Estimates, from a fitted model

# ML-estimated band gap [eV]; ML-estimated volume per atom [Å³ per atom]; ML-estimated Debye temperature [K]; ML-estimated enthalpy of formation from the elements [eV atom⁻¹]
HfCdSe$_{3}$, 1.40 25.0 190 -1.16
K0.95Na0.05MgSb, 1.02 31.7 240 -0.67
CsSrAs0.97Sb0.03S4, 2.82 29.1 180 -1.19
BaNbNTe$_{2}$, 0.48 26.1 190 -1.16
CdH$_{6}$C$_{6}$O$_{0.4}$N$_{3.6}$Cl$_{2}$, 3.35 12.40 240 -0.12
Zn$_{2}$Se$_{5}$Sb$_{2}$, 1.40 25.6 190 -0.47
Al$_{0.1}$In$_{0.53}$Ga$_{0.37}$P (F-43m), 2.01 22.9 350 -0.45
Na$_{0.16}$K$_{1.84}$TcF$_{6}$, 3.23 14.97 280 -2.82
EuTl2SiO4 (I-42m), 2.08 17.25 220 -2.33
CuCS$_{2}$, 2.87 17.92 270 0.01
Hg$_{0.7}$Ba$_{0.3}$S, 2.02 26.3 180 -0.91
NaYbS$_{1.98}$O$_{0.02}$ (R-3m), 2.69 21.8 280 -1.99
Cu0.99Ni0.01BiSO, 1.09 16.32 270 -0.75
Hf$_{2}$Nd$_{2}$S$_{7}$, 1.54 21.7 290 -2.10
In$_{0.1}$Al$_{0.9}$TaO$_{4}$, 4.95 10.89 550 -3.20
Sc0.2Fe0.8N, 0.40 9.87 560 -0.55